ML-HSE06 predicts that ScFeSi2O7 (C2) has an optical dielectric constant of 3.5.

ML-r2SCAN gives ZnRa2Ge2OS6 (P-421m) an optical dielectric constant of 4.4.